formula; symmetry; system; theory; remark; result
ZrP2S6; P42/m; H interstitial defect, at the chemical potential limit most favorable to the defect; ML-r²SCAN with HSE06 band edges; further charges may be stable; E_form (EF at midgap) 1.10 eV
RhCuAs; P-62m; -; ML-r2SCAN meta-GGA; -; bulk modulus K 170 GPa
W2RuCo9Al6; P4/mmm; -; ML-r2SCAN meta-GGA; -; E_form -0.32 eV/atom
La2Y4Nb4SiPd4; R3m; -; ML-r2SCAN meta-GGA; -; bulk modulus K 90 GPa
CdS0.625Te0.375/Cd0.5625Mg0.4375S0.9375Te0.0625 on ZnTe(001); -; -; ML-HSE06 with spin–orbit coupling; this method failed a lab check; conduction-band offset (Cd0.5625Mg0.4375S0.9375Te0.0625 minus CdS0.625Te0.375) 0.39 eV
WAs2O7; P213; -; ML-r²SCAN+U; -; G 23.9 GPa
calcium peroxide; I4/mmm; -; ML-HSE06 hybrid DFT; -; ε∞ 3.02
Bi3YO6; Pa-3; -; ML-HSE06 hybrid DFT; -; estimated band gap 3.84 eV
Ag(100)/1L-arsenene contact; -; -; ML-r²SCAN+rVV10; -; unrelaxed interfacial cleavage energy 0.82 J/m²
amorphous yttrium hafnium oxynitride (Y0.72Hf0.28O0.98N0.44); -; -; ML-r2SCAN meta-GGA; a learned potential made the glass; total dielectric constant (electronic + ionic) 20.8
film of tetragonal CuAu(001) on hexagonal WN(0001); -; -; ML-r²SCAN+rVV10; this method failed a lab check; work of separation per unit area 5.17 J/m²
CuPd3Mg3; Cmcm; -; ML-r2SCAN meta-GGA; -; E_form -0.50 eV/atom
Pm-3m VTc(111) on P4mm PbTiO3(100); -; -; ML-r²SCAN+rVV10; this method failed a lab check; work of separation per unit area 2.73 J/m²
NiBe2O3; P-4m2; Ni vacancy diffusion, ion charge: 3, path: the easiest; ML-r²SCAN on a learned potential's paths; -; migration barrier 1.50 eV
Bi2Mn3Hf6AsP; P-3m1; -; ML-r2SCAN meta-GGA; -; G 62 GPa
AgTl2ICl6; C2/m; -; ML-r²SCAN+rVV10; -; electron effective mass m* 0.59 m_0